Formula & Symmetry & System & Theory & Result \\
\hline
Cu$_3$Ge$_2$Nb$_2$O$_{12}$ & Pn$\bar{3}$, cubic & (111)-oriented surface & an ML model of the study of adsorption in HSE06+D4 (starting from r2SCAN's structures) & energy of adsorption of hydrogen from D4-corrected HSE06 -1.4 eV \\
W8Ru & I4/mmm & (001) surface & an ML model of the study of adsorption in HSE06 (starting from r2SCAN+rVV10's structures) & E$_{ads}$ of CO (HSE06) -2.4 eV \\
La$_2$TlScO$_6$ & P$\bar{1}$, triclinic & (01$\bar{1}$)-oriented surface & ML-RPBE & ΔE_CH$_3$* (RPBE) 0.5 eV \\
SrV$_3$O$_8$ & C2/m, monoclinic & (11$\bar{2}$)-oriented surface & ML-r2SCAN & *CH$_3$ adsorption energy ΔE from r2SCAN 0.3 eV \\
BaOs2B2 & I4/mmm & (001) surface & ML-RPBE & N adsorption energy (RPBE) 0.3 eV \\
strontium gallate (SrGa$_2$O$_4$) & Pnma, orthorhombic & (001)-oriented surface & ML-r2SCAN & meta-GGA (r2SCAN) adsorption energy for *S 0.1 eV \\
In2SnTe & I-42d & (110) surface & an ML model of the study of adsorption in HSE06+D4 (starting from r2SCAN's structures) & CO adsorption energy (HSE06+D4) -0.3 eV \\
Ba$_2$AlSi & P2$_1$/m, monoclinic & (001)-oriented surface & ML-RPBE & N adsorption energy (RPBE) -0.8 eV \\
Cu$_5$Ge$_2$ & R3m, rhombohedral & (01$\bar{1}$1)-oriented surface & ML-RPBE & N adsorption energy (RPBE) 1.2 eV \\
Pt$_4$ZnGa$_7$Al$_4$ & Pmmm, orthorhombic & (001)-oriented surface & ML-RPBE & H adsorption energy (RPBE) 0.0 eV \\
Co$_5$Tc$_3$Ge$_8$B$_3$Pt$_4$ & Pnma, orthorhombic & (210)-oriented surface & an ML model of the study of adsorption in HSE06+D4 (starting from r2SCAN's structures) & energy of adsorption of hydrogen from D4-corrected HSE06 -0.8 eV \\
BaCl$_2$·2H$_2$O & P2$_1$/c, monoclinic & (31$\bar{1}$)-oriented surface & an ML model of the study of adsorption in HSE06+D4 (starting from r2SCAN's structures) & CO adsorption energy (HSE06+D4) -0.2 eV \\
CoMgTe$_2$ & R3m, rhombohedral & (0001)-oriented surface & ML-RPBE & O adsorption energy (RPBE) 1.1 eV \\
Ti$_2$Ni$_2$In & P4$_2$/mnm, tetragonal & (101)-oriented surface & ML-RPBE & ΔE_CO* (RPBE) -1.9 eV \\
LaB$_2$C & P4$_2$/mbc, tetragonal & (100)-oriented surface & an ML model of the study of adsorption in HSE06 (starting from r2SCAN's structures) & E$_{ads}$ of CO (HSE06) -2.0 eV \\
NbSc$_3$As$_2$ & I4mm, tetragonal & (001)-oriented surface & an ML model of the study of adsorption in HSE06 (starting from r2SCAN's structures) & ΔE_Cl* (HSE06) -2.3 eV \\
ZrTe2O8 & P2/c & (11-1) surface & an ML model of the study of adsorption in HSE06+D4 (starting from r2SCAN's structures) & energy of adsorption of oxygen from D4-corrected HSE06 3.1 eV \\
La$_4$AlGe$_3$ & Pmm2, orthorhombic & (100)-oriented surface & ML-RPBE & ΔE_HCOO* (RPBE) -3.2 eV \\
RaSiP$_2$ & P2$_1$/c, monoclinic & (100)-oriented surface & ML-r2SCAN & *N$_2$ adsorption energy ΔE from r2SCAN 0.5 eV \\
SrSiAs2 & I-42d & (110) surface & ML-RPBE & Cl adsorption energy (RPBE) -1.5 eV \\
Lu$_2$MgZnNi$_2$ & Pmna, orthorhombic & (010)-oriented surface & ML-RPBE & ΔE_CO* (RPBE) -1.5 eV \\
Pd$_{12}$Au$_3$Sb & P4/mmm, tetragonal & (100)-oriented surface & ML-r2SCAN & meta-GGA (r2SCAN) adsorption energy for *O 1.3 eV \\
Ag2HgSnS4 & I-4 & (110) surface & ML-BEEF-vdW, on RPBE's structures & BEEF-vdW adsorption energy of OH 0.7 eV \\
YCu$_4$In & Cmmm, orthorhombic & (010)-oriented surface & ML-RPBE & H adsorption energy (RPBE) -0.3 eV \\